Estimated by a model fitted to DFT

estimated HSE06 gives a nearest-neighbor pair of substitutional Sc on the Si sublattice and O replacing a Si atom in Si2N2O [Cmc21] (remark: shallow levels aren't counted) a transition level above valence band (+2/+1) of 0 eV.
estimated HSE06 gives the 1NN complex of an extra H atom between lattice sites with Cd on the Ga sublattice in monoclinic Ga2O3 a binding energy (positive if they attract) (Fermi level at the conduction band's bottom) of 0.69 eV.